# Surrogate-model predictions for real and hypothetical materials

We ran ML-HSEsol on Ca4Hg12Te15Se (space group Cm) and found that its E_f is -0.56 eV atom⁻¹.
We ran ML-r²SCAN with hybrid band edges on the a-Mg0.7Al0.3S1.15/1L MoS2 insulator-semiconductor interface (remark: a learned potential made the glass; this method failed a lab check) and found that its conduction band discontinuity (insulator relative to the semiconductor) is 2.36 eV.
We ran ML-r²SCAN+rVV10 on non-crystalline 43.3Ta2O5·50.7BaO·6Sc2O3 (remark: a learned potential made the glass) and found that its Young's modulus (Y) is 65 GPa.
When Th3Zr9O4 (space group R32) is calculated with ML-r2SCAN, the modulus of rigidity (G) is 56 GPa.
We ran ML-r²SCAN+rVV10 with HSE06 band edges on 1L MoTe2 in contact with ZrSiSe (remark: this method failed a lab check) and found that its ΦBn is 1.16 eV.
We ran ML-r2SCAN on a solid solution of iodine in molybdenum at a temperature of 550 K and found that its free energy of solute segregation to grain boundaries is -1.75 eV.
When TlCaRhF6 (space group Imma) is calculated with ML-HSE06, the estimated band gap is 3.32 eV.
We ran ML-r2SCAN on the CoIrTe6 (4-3-11) surface (space group R-3) and found that its E_surf is 0.42 J/m^2.